Estimated by a model fitted to DFT

According to surrogate r2SCAN+rVV10, tetragonal NbGa3(112) deposited on orthorhombic Ru2Si(010) has a work per unit area to separate the interface into two free surfaces of 3.69 J m⁻².
At the surrogate r2SCAN+rVV10 level, Fm-3m CoSi2(110) on I4/mcm Nb5Ge3(101) shows a work per unit area to separate the interface into two free surfaces of 3.84 J m⁻².
At the surrogate r2SCAN+rVV10 level, orthorhombic KO(010) deposited on cubic GeTe(100) shows a work per unit area to separate the interface into two free surfaces of 0.37 J m⁻².
According to surrogate r2SCAN+rVV10, cubic Al(111) deposited on hexagonal BeO(0001)A (remark: this method failed a lab check: work of separation) has a work per unit area to separate the interface into two free surfaces of 2 J m⁻².
According to surrogate r2SCAN+rVV10, hexagonal NbN(10-12) deposited on hexagonal CdBr2(0001) [4H polytype] (remark: this method failed a lab check: work of separation) has a work per unit area to separate the interface into two free surfaces of 1.04 J m⁻².
According to surrogate r2SCAN+rVV10, hexagonal PtSn(10-10) deposited on orthorhombic Co2Si(101) has a work per unit area to separate the interface into two free surfaces of 2.67 J m⁻².
At the surrogate r2SCAN+rVV10 level, tetragonal CuGaS2(110) deposited on tetragonal PdS(101) shows a work per unit area to separate the interface into two free surfaces of 1.06 J m⁻².
According to surrogate r2SCAN+rVV10, CuAu(101) deposited on KBr(001) (remark: this method failed a lab check: a work of adhesion's change between two substrates) has a reversible work per unit area to separate the interface into two free surfaces of 0.48 J m⁻².
According to surrogate r2SCAN+rVV10, I4/mmm Ba2SnO4(001) on P63/mmc YCuO2(11-22) has a work per unit area to separate the interface into two free surfaces of 0.97 J m⁻².
At the surrogate r2SCAN+rVV10 level, Au(001) deposited on brookite-type TiO2(001) (remark: this method failed a lab check: a work of adhesion's change between two substrates) shows a reversible work per unit area to separate the interface into two free surfaces of 0.65 J m⁻².
At the surrogate r2SCAN+rVV10 level, tetragonal ZnSnP2(100) deposited on cubic ScF3(100) shows a work per unit area to separate the interface into two free surfaces of 0.69 J m⁻².
According to surrogate r2SCAN+rVV10, tetragonal Ta3B2(110) deposited on orthorhombic Ti3B4(001) has a work per unit area to separate the interface into two free surfaces of 4.26 J m⁻².
According to surrogate r2SCAN+rVV10, tetragonal W5Si3(101) deposited on monoclinic SnNb2O6(100) (remark: this method failed a lab check: work of separation) has a work per unit area to separate the interface into two free surfaces of 2.02 J m⁻².
At the surrogate r2SCAN+rVV10 level, monoclinic CoGe(100) deposited on orthorhombic Al2TiO5(010) (remark: this method failed a lab check: work of separation) shows a work per unit area to separate the interface into two free surfaces of 1 J m⁻².
At the surrogate r2SCAN+rVV10 level, tetragonal IrO2(100) deposited on hexagonal Pd2Ge(10-10) shows a work per unit area to separate the interface into two free surfaces of 2.16 J m⁻².
At the surrogate r2SCAN+rVV10 level, cubic FeCo(110) deposited on trigonal Nd2O3(01-11) (remark: this method failed a lab check: work of separation) shows a work per unit area to separate the interface into two free surfaces of 1.59 J m⁻².